Estimates from a network trained on simulations (not calculations).

stack of two TaMn₂S₃ monolayers; ML-r²SCAN+rVV10 (remark: this method failed a lab check); work of separation: 0.343 J/m²
stack of two SnIn₂Te₄ monolayers; ML-r²SCAN+rVV10 (remark: this method failed a lab check); work of separation: 0.287 J/m²
stack of two ZrTe₂ monolayers; ML-r²SCAN+rVV10 (remark: this method failed a lab check); work of separation: 0.323 J/m²
bilayer ZrTe; ML-r²SCAN+rVV10 (remark: this method failed a lab check); work of separation: 0.493 J/m²
stack of two VSiTe₃ monolayers; ML-r²SCAN+rVV10 (remark: this method failed a lab check); work of separation: 0.290 J/m²
stack of two ZrTiS₄ monolayers; ML-r²SCAN+rVV10 (remark: this method failed a lab check); work of separation: 0.296 J/m²
bilayer Cd3Mn2Te2; ML-r²SCAN+rVV10 (remark: this method failed a lab check); work of separation: 0.370 J/m²
bilayer Bi2Se2Te; ML-r²SCAN+rVV10 (remark: this method failed a lab check); work of separation: 0.292 J/m²